Sc<sub>4</sub>Hf<sub>4</sub>C<sub>6</sub>S [I4<sub>1</sub>/a]
functional: ML-r2SCAN
shear modulus: 129 GPa

Mg2Pt5Si [Pbam]
functional: ML-r2SCAN
bulk modulus K: 194 GPa

YRh<sub>4</sub>Sn<sub>3</sub>(0001) [R-3m]
functional: ML-r2SCAN
H adsorption energy (r2SCAN): -0.45 eV

amorphous Si-Al-B-O (cation ratio Si:Al:B = 69:18:13)
functional: ML-r2SCAN
remark: a learned potential made the glass
static relative permittivity ε<sub>r</sub>: 4.14